Estimates, from a fitted model

For each compound: ML-estimated highest zone-centre phonon frequency [wavenumbers]; ML-estimated Debye temperature [K]
N6PbTi4 is 770 519
Y3AlIrO8 (yttrium aluminum iridium oxide) is 760 456
Li3ScSe4 (lithium scandium selenide) is 360 265
In0.15Ga2.85SbP2 is 360 355
Ca3Ta2NiO9 (calcium tantalum nickel oxide) is 830 493
K2MnH9 (potassium manganese hydride) is 2000 347
Mn3GaAg2O8 is 680 382
Bi2Cl2O4Os is 730 219
GaLaSb2 is 180 240
Cl5Ga2LuTe2 is 380 157
YbCl2N2 is 1300 215
Ba2MnO6S is 1000 362
Ba6RuO8 is 510 287
Ba2MgTe0.8Mo0.2O6 is 760 455
HNi2O5V is 1800 499
Fe2O10SSe2 is 1100 343
NaTa(GeO3)3 is 990 383
AsO4Sc is 910 584
AlO21Sm3V6 is 980 402
intermetallic Pr0.97Yb0.03 is 130 150
InAlSb2 is 320 244
B4Bi3LaO12 is 1300 329
CaIr0.45Rh0.55O3 (calcium iridium rhodium oxide) is 670 422
LiAuSi2 (lithium gold silicide) is 460 315